Pnna GeAsSe(001) covered by Pm-3m Ni3Ge(100) was studied in ML-r²SCAN+rVV10 (remark: this method failed a lab check), where its interface separation energy equals 2.24 J m-2.

F-43m GaP(111)B covered by P-31m CdAs2O6(10-10) was studied in ML-r²SCAN+rVV10 (remark: this method failed a lab check), where its interface separation energy equals 1.46 J m-2.

Within ML-r²SCAN+rVV10, Fm-3m BaTe(100) covered by Fd-3m Si(110) (remark: this method failed a lab check) is found to have an interface separation energy of 0.67 J m-2.

P213 RuSi(110) on Pm-3m BaSnO3(110) was studied in ML-r²SCAN+rVV10 (remark: this method failed a lab check), where its interface separation energy equals 2.33 J m-2.

Within ML-r²SCAN+rVV10, I41/amd TaBO4(110) covered by Cmcm TiSi2(001) (remark: this method failed a lab check) is found to have an interface separation energy of 1.28 J m-2.

I-42d MgGeP2(110) covered by P63/mmc NiSb(0001) was studied in ML-r²SCAN+rVV10 (remark: this method failed a lab check), where its interface separation energy equals 2.46 J m-2.

Within ML-r²SCAN+rVV10, P6/mmm YB2(10-11) on R-3c Al2O3(0001) (remark: this method failed a lab check) is found to have an interface separation energy of 1.89 J m-2.

P4mm BaTiO3(110) covered by I4/mmm Sr4As2O(001), fit 4 was studied in ML-r²SCAN+rVV10 (remark: this method failed a lab check), where its interface separation energy equals 0.96 J m-2.

Within ML-r²SCAN+rVV10, I-42m NiSi3P4(101) covered by I4/mmm WSi2(001) (remark: this method failed a lab check) is found to have an interface separation energy of 2.28 J m-2.

Within ML-r²SCAN+rVV10, Pbcn MgNb2O6(100) covered by Pnma Sr2Si(001) (remark: this method failed a lab check) is found to have an interface separation energy of 2.07 J m-2.

Within ML-r²SCAN+rVV10, P63/mmc BN(0001) covered by R-3m Bi(01-12), fit 2 (remark: this method failed a lab check) is found to have an interface separation energy of 0.30 J m-2.

I4/mcm Ir3Si(101) covered by Pm-3m ScPd3(100) was studied in ML-r²SCAN+rVV10 (remark: this method failed a lab check), where its interface separation energy equals 4.21 J m-2.

Within ML-r²SCAN+rVV10, P63/mmc MoTe2(0001) covered by R-3m Ti8C5(01-12) (remark: this method failed a lab check) is found to have an interface separation energy of 1.04 J m-2.

I-42d CuGaSe2(110) covered by Fd-3m MgSc2S4(110) was studied in ML-r²SCAN+rVV10 (remark: this method failed a lab check), where its interface separation energy equals 0.65 J m-2.

Within ML-r²SCAN+rVV10, P4/nmm PbClF(001) on P63/mmc Mg(0001) (remark: this method failed a lab check) is found to have an interface separation energy of 0.46 J m-2.

P63mc AlN(0001)B on R-3m KLaO2(10-14) was studied in ML-r²SCAN+rVV10 (remark: this method failed a lab check), where its interface separation energy equals 2.25 J m-2.

Within ML-r²SCAN+rVV10, Pm-3m NbIr3(111) covered by Ia-3 Ho2O3(110) (remark: this method failed a lab check) is found to have an interface separation energy of 2.08 J m-2.

Within ML-r²SCAN+rVV10, R-3m RbYS2(10-14) covered by I23 Bi12GeO20(110) (remark: this method failed a lab check) is found to have an interface separation energy of 0.74 J m-2.

P63/mmc AlTi4N3(0001) covered by I-42m Ag2ZnSnS4(001) was studied in ML-r²SCAN+rVV10 (remark: this method failed a lab check), where its interface separation energy equals 3.29 J m-2.

Within ML-r²SCAN+rVV10, F-43m NbRuSb(110) on P-4m2 InGaAs2(100) [zincblende (110)] (remark: this method failed a lab check) is found to have an interface separation energy of 2.25 J m-2.

Within ML-r²SCAN+rVV10, Fm-3m Cu(110) covered by P4/mmm TaRu(101), fit 4 (remark: this method failed a lab check) is found to have an interface separation energy of 3.77 J m-2.

Within ML-r²SCAN+rVV10, R-3m SrCN2(11-20) on P63mc ZnO(10-10) (remark: this method failed a lab check) is found to have an interface separation energy of 1.14 J m-2.

P63/mmc V2AlC(0001) covered by P42/mbc PdSe(110) was studied in ML-r²SCAN+rVV10 (remark: this method failed a lab check), where its interface separation energy equals 3.51 J m-2.

Within ML-r²SCAN+rVV10, R-3m Bi(0001) covered by Fdd2 Au2O3(010) (remark: this method failed a lab check) is found to have an interface separation energy of 1.96 J m-2.